{"compound": "amorphous Al65Y28Si7 oxide", "method": "ML-r2SCAN+rVV10", "remark": "a learned potential made the glass", "density [g/cm³]": 3.7}
{"compound": "86HfO2-14CaO glass (mol%)", "method": "ML-r2SCAN+rVV10", "remark": "a learned potential made the glass", "density [g/cm³]": 8.7}
{"compound": "amorphous Ga55Si38Se7 oxide", "method": "ML-r2SCAN+rVV10", "remark": "a learned potential made the glass", "density [g/cm³]": 3.7}
{"compound": "non-crystalline Hf63B31Nb6", "method": "ML-r2SCAN meta-GGA", "remark": "a learned potential made the glass", "density [g/cm³]": 12.4}